Surrogate-model predictions

Q: What does ML-estimated HSE06 give for B on Sn's site next to Y on Sn's site in rutile SnO2?
A: The binding energy with the Fermi level at the valence band's top is 1.2 eV.

Task: estimate the surrogate HSE06 result for substitutional C on the O site next to the V_Si defect in α-quartz SiO2 (remark: shallow levels aren't counted).
Answer: +2/+1 charge-state transition energy above the VBM 3.52 eV